Surrogate-model predictions

surrogate HSE06 run on 2H-WSe2 [P63/mmc], Cl on the Se sublattice directly beside interstitial Cu finished: binding energy (positive if they attract) (Cl_Se(0) + Cu_i(+1) → Cl_Se–Cu_i(+1)) = 0.1 eV
ML-HSE06 run on monoclinic HfO2, Ca at a Hf site next to interstitial K finished: energy gain upon Ca_Hf(-2) + K_i(+1) → Ca_Hf–K_i(-1) = 0.82 eV
surrogate HSE06 run on α-Al2O3, complex of iron replacing an aluminum atom and substitutional magnesium on the aluminum sublattice finished: pair binding energy for a Fermi level at the valence band's top = 0.15 eV
ML-HSE06 run on monoclinic ZrO2, Ca_Zr-Zn_Zr complex finished: binding energy of the neutral pair = 1.14 eV
surrogate HSE06 run on cubic diamond (C), nearest-neighbor pair of a Ti_C substitution and a germanium atom occupying a carbon site finished: binding energy for Ge_C(0) + Ti_C(+1) → Ge_C–Ti_C(+1) = 0.01 eV
ML-HSE06 run on 4H-SiC, substitutional S on the C sublattice paired with a Li atom at an interstitial site finished: binding energy with the Fermi level at the conduction band's bottom = 1.05 eV
ML-predicted HSE06 run on quartz-type GeO2, Si_Ge-W_Ge complex finished: binding energy (attraction positive) for Si_Ge(0) + W_Ge(+1) → Si_Ge–W_Ge(+1) = 0.08 eV
estimated HSE06 run on diamond cubic Si [Fd-3m], cadmium at a silicon site next to gallium on the silicon site finished: binding energy (positive if they attract) (Cd_Si(+1) + Ga_Si(-1) + h⁺ → Cd_Si–Ga_Si(+1)) = 1.24 eV
ML-estimated HSE06 run on zinc-blende SiGe, nearest-neighbor pair of interstitial nitrogen and a manganese atom at an interstitial site, an ordered alloy finished: binding energy (positive if they attract) (between neutral defects) = 1.79 eV
ML-predicted HSE06 run on α-quartz SiO2 [P3221], nearest-neighbor pair of hafnium substituting for silicon and arsenic substituting for silicon finished: complex binding energy with E_F at mid-gap = 0.26 eV
ML-predicted HSE06 run on rhombohedral LaAlO3, Ca_La-Ga_La pair finished: binding energy in the neutral charge state = 0.27 eV
ML-HSE06 run on zinc-blende InP [F-43m], nearest-neighbor pair of fluorine in place of one phosphorus atom and substitutional carbon on the phosphorus sublattice finished: stabilization energy of the pair in C_P(-1) + F_P(+1) → C_P–F_P(0) = 0.43 eV